Approximate values from a learned model (not first-principles results)

At the ML-r²SCAN+rVV10 level, a NdTe(100)/Li2AgSb(110) junction shows an interface dipole of -0.7 eV.

According to ML-r²SCAN, monoclinic Mn2AlSi8PdRu2 (P2/m, #10) has a largest principal value of ωp of 3.1 eV.

At the ML-r²SCAN level, hexagonal Fe2Zn3Sn2 (P63/mmc, #194) shows a binding energy per atom relative to free atoms (SOC included) of 2.7 eV atom⁻¹.

According to ML-r²SCAN+U+rVV10 and HSE06, Mn2GaCoGe2TeO10 (P-1) has a phonon contribution to the static permittivity of 7.